Surrogate-model predictions

* LaH₂(110) [Fm3̄m] deposited on Pt₂Ge₃(201) [Pnma]: estimated r2SCAN+rVV10 ideal work of separation 1.8 J/m^2
* Ba(110) on AlF3(11−20) (rhombohedral trifluoride structure): estimated r2SCAN+rVV10 (remark: this method failed a lab check: a work of adhesion's change between two substrates) ideal work of separation 0.6 J/m^2